Machine-learning estimates, not calculations

When an aluminum vacancy beside scandium replacing an aluminum atom in α-Al2O3 is calculated with ML-estimated HSE06 (remark: shallow levels aren't counted), the E(+2/+1) − E_VBM is 0.6 eV.
We ran surrogate HSE06 on a V_Hf vacancy beside Y on the Hf site in HfO2 in Pca21 (remark: shallow levels aren't counted) and found that its transition level above valence band (0/-1) is 1.1 eV.
When Al at a Si site paired with interstitial Be in alpha-quartz SiO2 in P3221 is calculated with surrogate HSE06 (remark: shallow levels aren't counted), the thermodynamic +1/-1 level above the valence band is 6.19 eV.
When interstitial Fe beside a Sb atom occupying a C site in 4H-SiC in P63mc is calculated with ML-estimated HSE06 (remark: shallow levels aren't counted), the ε(+3/+2) − E_V is 0.02 eV.